Machine-learning estimates, not calculations

{"formula": "β-Si3N4", "sg": "P63/m", "case": "one Ga atom in place of a host N atom immediately neighbouring Sc substituting for Si", "xc": "estimated HSE06", "remark": "shallow levels aren't counted", "distance of the +2/+1 level below the conduction band [eV]": 4.76}
{"formula": "2H-WSe2", "case": "complex of an extra Cu atom between lattice sites and a single Re atom replacing W at nearest-neighbour separation", "xc": "surrogate HSE06", "binding energy of the neutral pair [eV]": 0.52}
{"formula": "Ge", "sg": "Fd-3m", "case": "C migration by the vacancy mechanism, diamond-cubic, on Ge's site, paired with a vacancy of Ge, charge -1", "xc": "ML-predicted HSE06", "rate-limiting migration barrier [eV]": 2.35}
{"formula": "MgO", "sg": "Fm-3m", "case": "Na on interstitial sites carrying total charge +1, rock-salt", "xc": "ML-r2SCAN", "migration barrier [eV]": 1.17}